Estimates, from a fitted model

# ML-estimated bandgap [electronvolts]; ML-estimated Debye temperature [kelvin]; ML-estimated static dielectric constant ε(0)
PrAs1.8P4.2 0.67 318 18
Yb0.5Er1.5Ir2O7 0.49 361 16
Nd2INO2 (space group P4/nmm, no. 129) 2.93 255 15
LiCrCu3Se4 (lithium chromium copper selenide) 1.07 224 10
GaPSe4 2.36 197 9
SrPrSbS 1.20 255 18
Cd0.9Ga0.1P0.1S0.9 2.09 229 10
DyIn3S5.9Te0.1 1.22 264 22
Zn0.92Cu0.08O (zinc copper oxide) 2.98 414 9
KTiSbO5 3.21 450 19
Er2CrFeS6 (space group P21/c) 0.65 316 19
BiGe0.92Te0.08BS4 1.91 221 20
Ba2AuP3 0.73 252 18
CePd3O4 (cerium palladium oxide) 0.50 352 17
InBi2Se4Cl 1.12 178 52
SnH5SBr3N2 2.63 179 6.7